Estimated by a model fitted to DFT

[estimated r2SCAN+rVV10] hexagonal BaAgP(10-10) covered by cubic CsH(100): work of separation = 0.7 J/m²
[estimated r2SCAN+rVV10] GaPO4(01−12)/In(101) interface (remark: this method failed a lab check: a work of adhesion's change between two substrates): work of separation = 0.3 J/m²
[estimated r2SCAN+rVV10] orthorhombic Ga(001) covered by cubic SrHg(100): work of separation = 1.9 J/m²
[estimated r2SCAN+rVV10] P63/mmc Tc(0001) on Pnma BaCu2Se2(001) (remark: this method failed a lab check: work of separation): work of separation = 2.7 J/m²
[estimated r2SCAN+rVV10] cubic Sr3BiN(110) covered by cubic LaNi2(110) (remark: this method failed a lab check: work of separation): work of separation = 1.6 J/m²
[estimated r2SCAN+rVV10] Fm-3m Fe3Al(111) on P63/mmc YSF(0001) (remark: this method failed a lab check: work of separation): work of separation = 1.3 J/m²
[estimated r2SCAN+rVV10] Cmcm ZrTe5(010) on Fm-3m CaF2(111) (remark: this method failed a lab check: work of separation): work of separation = 0.2 J/m²
[estimated r2SCAN+rVV10] RuAl(110) on B-ended W2B(001) (CuAl2 structure) (remark: this method has passed no lab check, and failed one on pairs that react): work of separation = 4.4 J/m²